formula; symmetry; theory; static dielectric constant
C2H6Se2; Fdd2; ML-r2SCAN; 4.64
CoTi3Sn2(PO4)6; P1; ML-HSE06; 14.0
ScCr(BO3)2; R-3; ML-r²SCAN+U, with HSE06's ε∞; 10.1
AsWSbO6; C2; ML-r2SCAN; 21.3